Estimates for ideal, clean interfaces

compound; theory; remark; work of separation [J/m²]
cubic Co2MnSi(111) covered by orthorhombic TaB(010); ML-r²SCAN+rVV10; -; 5.45
Sb(0001) in contact with RhSi(001); ML-r²SCAN+rVV10; this method has passed no lab check, and failed one on pairs that react; 1.19
rhombohedral BaGeF6(11-20) covered by cubic Au(100); ML-r²SCAN+rVV10; this method failed a lab check: work of separation; 0.36
cubic BaS(100) covered by trigonal ZrS2(0001); ML-r²SCAN+rVV10; -; 0.38